Machine-learning estimates, not calculations

At the estimated r2SCAN+rVV10 level, Ti2AlN(10-10) deposited on Ru2B3(10-12) shows a work of separation of 3.9 J/m².
According to estimated r2SCAN+rVV10, Fm-3m Rb2O(100) on Pnma CaSc2O4(001) has a work of separation of 0.5 J/m².
At the estimated r2SCAN+rVV10 level, Pmn21 Cu2MgSiSe4(010) on Pc Ag2ZnSiS4(010) shows a work of separation of 0.7 J/m².
According to estimated r2SCAN+rVV10, hexagonal NbN(10-10) deposited on FeCo(110) has a work of separation of 3.2 J/m².
At the estimated r2SCAN+rVV10 level, Ni2B(110) deposited on Ni3Se2(10-11) shows a work of separation of 2.4 J/m².
At the estimated r2SCAN+rVV10 level, Ta5Si3(211) deposited on Ti(0001) shows a work of separation of 4.5 J/m².
According to estimated r2SCAN+rVV10, P42/mnm CrO2(110) on P63/mmc Mo2GaC(10-12) has a work of separation of 2.4 J/m².
According to estimated r2SCAN+rVV10, Ti2GaN(0001) deposited on Cs(111) has a work of separation of 0.9 J/m².
According to estimated r2SCAN+rVV10, YPt2(111) deposited on Pd3Sn(100) has a work of separation of 3.9 J/m².
At the estimated r2SCAN+rVV10 level, the cuprite-structured Cu2O(111)/Na(110) interface (remark: this method failed a lab check: a work of adhesion's change between two substrates) shows a work of separation of 1.2 J/m².
At the estimated r2SCAN+rVV10 level, Pa-3 PdAs2(111) on I-42d CuPN2(100) (remark: this method failed a lab check: work of separation) shows a work of separation of 2.1 J/m².
According to estimated r2SCAN+rVV10, the rock salt-structured NbN(001)/Rh(111) interface (remark: this method has passed no lab check, and failed one on pairs that react) has a work of separation of 3.7 J/m².
According to estimated r2SCAN+rVV10, Ir(110) deposited on tetragonal ZrO2(001) (remark: this method failed a lab check: work of separation) has a work of separation of 1.8 J/m².
According to estimated r2SCAN+rVV10, Fm-3m Ca(100) on Pnma Ca2Si(011) (remark: this method failed a lab check: work of separation) has a work of separation of 1 J/m².
According to estimated r2SCAN+rVV10, Cmcm AgCuS(110) on Fm-3m BaO(100) has a work of separation of 1.1 J/m².
At the estimated r2SCAN+rVV10 level, Ni5Ge3(110) deposited on NaN3(01-12) (remark: this method failed a lab check: work of separation) shows a work of separation of 0.7 J/m².